Surrogate-model predictions

surrogate r2SCAN+rVV10 run on ZnWO4 (010) covered by Mo3Si (110) (remark: this method failed a lab check: work of separation) finished: work of separation = 1.7 J/m²
surrogate r2SCAN+rVV10 run on MgGeO3 (11-1) covered by Pd3Te2 (110) (remark: this method failed a lab check: work of separation) finished: work of separation = 0.9 J/m²
surrogate r2SCAN+rVV10 run on Zr2InN (0001) covered by Ti (0001) finished: work of separation = 4.1 J/m²
surrogate r2SCAN+rVV10 run on Cmme Pb2OClF(010) on Fm-3m CaS(100) finished: work of separation = 0.4 J/m²
surrogate r2SCAN+rVV10 run on I4/mcm Mo2B(001) on P63mc InN(10-10) (remark: this method failed a lab check: work of separation) finished: work of separation = 3.2 J/m²
surrogate r2SCAN+rVV10 run on Pnma IrGe(011) on P-3m1 MgI2(0001) (remark: this method failed a lab check: work of separation) finished: work of separation = 0.4 J/m²
surrogate r2SCAN+rVV10 run on Ca2Si (100) covered by KBr (100) finished: work of separation = 0.6 J/m²
surrogate r2SCAN+rVV10 run on Pnma Ir2Si(100) on R-3 Pd20Te7(01-12) finished: work of separation = 3.3 J/m²
surrogate r2SCAN+rVV10 run on LaMg3 (110) covered by V3S (110) finished: work of separation = 2.2 J/m²
surrogate r2SCAN+rVV10 run on I41/amd Sn(100) on C2/m As2Te3(201) (remark: this method failed a lab check: work of separation) finished: work of separation = 0.4 J/m²
surrogate r2SCAN+rVV10 run on TaSe3 (10-2) covered by AuSn (10-11) finished: work of separation = 0.8 J/m²
surrogate r2SCAN+rVV10 run on RuAl (110) covered by MoB (001) finished: work of separation = 4.9 J/m²
surrogate r2SCAN+rVV10 run on Fm-3m Rh(110) on C2/m NbSb2(10-1) finished: work of separation = 3.4 J/m²
surrogate r2SCAN+rVV10 run on Pnma Ir2Si(001) on I4/mcm Ir3Si(101) finished: work of separation = 4.2 J/m²
surrogate r2SCAN+rVV10 run on Fddd TiSi2(010) on P-3m1 CaMg2As2(10-11) (remark: this method failed a lab check: work of separation) finished: work of separation = 1.1 J/m²
surrogate r2SCAN+rVV10 run on P21/m NbSe3(10-1) on P21/m Zn3Mo2O9(001) (remark: this method failed a lab check: work of separation) finished: work of separation = 0.3 J/m²